Estimated by a model fitted to DFT

Formula  System  Method  Remark  Result
ZrO2  I on interstitial sites [-1], tetragonal  ML-predicted r2SCAN  -  hopping barrier for long-range diffusion 1.1 eV
4H-SiC  O_C substitutional defect next to Zn occupying one Si site  ML-estimated HSE06  -  binding energy with pair and constituents neutral 6.28 eV
low quartz (SiO2)  complex of an extra N atom between lattice sites and Te on the O sublattice at nearest-neighbour separation  estimated HSE06  shallow levels aren't counted  CBM-referenced depth of ε(+2/+1) 6.76 eV
monoclinic HfO2  In on Hf's site next to a vacancy of Hf  ML-estimated HSE06  -  binding energy (attraction positive) for In_Hf(-1) + v_Hf(+1) → In_Hf–v_Hf(0) 0.62 eV